Estimated by a model fitted to DFT

compound	functional	remark	result
Ca(001) on In2O3(11−20) (corundum structure)	ML-estimated r2SCAN+rVV10	this method failed a lab check: a work of adhesion's change between two substrates	work of interfacial separation per unit area 2.91 J/m2
Cmcm Pd3S(001) on I4/mcm KInTe2(110)	ML-estimated r2SCAN+rVV10	this method failed a lab check: work of separation	interface separation energy 1.46 J/m2
Ni(001) on CaCO3(10−14) (calcite structure)	ML-estimated r2SCAN+rVV10	this method failed a lab check: a work of adhesion's change between two substrates	work of interfacial separation per unit area 0.93 J/m2
Ta<sub>2</sub>O<sub>5</sub>(100) with an Er(10-10) overlayer	ML-estimated r2SCAN+rVV10	this method failed a lab check: work of separation	interface separation energy 2.71 J/m2
NbPd<sub>3</sub>(101) with a V<sub>5</sub>Si<sub>3</sub>(101) overlayer	ML-estimated r2SCAN+rVV10	-	interface separation energy 4.5 J/m2
FeNi<sub>3</sub>(100) with a MoB(001) overlayer	ML-estimated r2SCAN+rVV10	-	interface separation energy 5.29 J/m2
Ni(111) on OsB2(210) (ruthenium diboride structure)	ML-estimated r2SCAN+rVV10	this method has passed no lab check, and failed one on pairs that react	work of interfacial separation per unit area 3.77 J/m2
TaN(11-20) [P-6m2] with a Ni<sub>2</sub>Si(001) overlayer	ML-estimated r2SCAN+rVV10	-	interface separation energy 4.2 J/m2
PdSi(011) with a Zr<sub>5</sub>Te<sub>6</sub>(10-10) overlayer	ML-estimated r2SCAN+rVV10	-	interface separation energy 1.32 J/m2
Ho(0001) with a Ni<sub>3</sub>Se<sub>2</sub>(10-11) overlayer	ML-estimated r2SCAN+rVV10	-	interface separation energy 2.96 J/m2
P42/mnm MoO2(101) on Pm-3m ScAl3(111)	ML-estimated r2SCAN+rVV10	-	interface separation energy 2.75 J/m2
Ir(111) on MoSi2(101) (molybdenum disilicide structure)	ML-estimated r2SCAN+rVV10	this method has passed no lab check, and failed one on pairs that react	work of interfacial separation per unit area 4.46 J/m2
R-3m Ti8C5(0001) on P42/nmc ZrO2(101)	ML-estimated r2SCAN+rVV10	this method failed a lab check: work of separation	interface separation energy 3.09 J/m2
W(110) on Ta3N5(110) (pseudobrookite structure)	ML-estimated r2SCAN+rVV10	this method failed its lab check	work of interfacial separation per unit area 2.79 J/m2
KLaTe<sub>2</sub>(0001) with a SrCaGe(001) overlayer	ML-estimated r2SCAN+rVV10	-	interface separation energy 0.65 J/m2
TbZn(110) with a ZrSi<sub>2</sub>(021) overlayer	ML-estimated r2SCAN+rVV10	-	interface separation energy 2.46 J/m2